Estimates for ideal, clean interfaces

compound	functional	remark	work of separation [J/m²]
hexagonal Ti (10-11)/cubic ZnS (100) stack	estimated r2SCAN+rVV10	this method failed a lab check: work of separation	3.22
C2/m BaBiO3(010) on P-4m2 InGaSb2(100) [zincblende (110)]	estimated r2SCAN+rVV10	-	1.41
bcc W (111)/orthorhombic LiC (112) stack	estimated r2SCAN+rVV10	this method failed a lab check: work of separation	2.19
hexagonal Zr5Si3 (0001)/rhombohedral KLuS2 (0001) stack	estimated r2SCAN+rVV10	this method failed a lab check: work of separation	1
hexagonal Cd (0001)/SiC (110) (F-43m) stack	estimated r2SCAN+rVV10	this method failed a lab check: work of separation	1.35
orthorhombic PtSi (011)/tetragonal MoSi2 (001) stack	estimated r2SCAN+rVV10	-	2.35
P4/nmm ZrSiSe(001) on Pm-3m HoTl(111)	estimated r2SCAN+rVV10	-	1.17
Fm-3m Na2Te(110) on I41/amd HfSiO4(101)	estimated r2SCAN+rVV10	-	1.1
cubic DyH2 (111)/hexagonal CaAgAs (10-10) stack	estimated r2SCAN+rVV10	this method failed a lab check: work of separation	1.47
Cu (111)/WO3 (−101) (monoclinic tungsten trioxide type) interface	estimated r2SCAN+rVV10	this method failed a lab check: a work of adhesion's change between two substrates	0.81
P-6m2 NbN(10-11) on I-42d CuPN2(100)	estimated r2SCAN+rVV10	this method failed a lab check: work of separation	3.44
Sc(0001) on B-ended Ta2B(001) (CuAl2 structure)	estimated r2SCAN+rVV10	this method has passed no lab check, and failed one on pairs that react	3.9
Ru (0001)/NaF (001) (rock salt type) interface	estimated r2SCAN+rVV10	this method failed a lab check: a work of adhesion's change between two substrates	0.46
Fd-3m PrMg2(111) on Im-3m Fe(111)	estimated r2SCAN+rVV10	-	3.06
rutile RuO2 (110)/orthorhombic Ta5B6 (010) stack	estimated r2SCAN+rVV10	-	3.85
Pmmn Cu3Sn(100) on Pm-3m MgAu(111)	estimated r2SCAN+rVV10	-	1.83